Surrogate-model predictions

Compound & Functional & Remark & Interfacial work of separation [J m⁻²] \\
\hline
Cmcm BaPd(010) deposited on Fm-3m YP(100) & estimated r2SCAN+rVV10 & - & 0.75 \\
CuZn(110) on a LaInO3(100) (orthorhombic perovskite type) substrate & estimated r2SCAN+rVV10 & this method failed a lab check: a work of adhesion's change between two substrates & 1.23 \\
Fm-3m BaF2(110) deposited on P4_2/nmc HgI2(001) & estimated r2SCAN+rVV10 & - & 0.19 \\
Pm-3m FeCo(110) deposited on P6_3/mmc Os(10-10) & estimated r2SCAN+rVV10 & - & 5 \\
Pm-3m YZn(111) deposited on Pm-3m SmRh(110) & estimated r2SCAN+rVV10 & - & 2.54 \\
Cmcm Hf3AlN(001) deposited on P3_121 GeO2(10-10) & estimated r2SCAN+rVV10 & this method failed a lab check: work of separation & 3.85 \\
Pmmn Cu3Sn(021) deposited on P6/mmm LaCu2(0001) & estimated r2SCAN+rVV10 & - & 2.41 \\
Fd-3m Ti2C(100) deposited on P-3m1 MgCl2(0001) & estimated r2SCAN+rVV10 & this method failed a lab check: work of separation & 0.4 \\
Fd-3m YRh2(110) deposited on Ama2 Sr2GeSe4(100) & estimated r2SCAN+rVV10 & this method failed a lab check: work of separation & 1.71 \\
P6_3/mmc PtSb(10-10) deposited on I-4 Cu2ZnGeTe4(001) & estimated r2SCAN+rVV10 & this method failed a lab check: work of separation & 0.83 \\
Pd(001) on B-ended VB2(0001) (aluminium diboride structure) & estimated r2SCAN+rVV10 & this method has passed no lab check, and failed one on pairs that react & 4.35 \\
P4_132 Mo3Al2C(100) deposited on Pm-3m ScAl3(111) & estimated r2SCAN+rVV10 & - & 3.33 \\